Surrogate-model predictions

formula  space group  system  method  remark  transition level above valence band (+2/+1) [eV]
monoclinic HfO2  P21/c  Cu on Hf's site next to interstitial Li  estimated DFT-HSE06  shallow levels aren't counted  0.15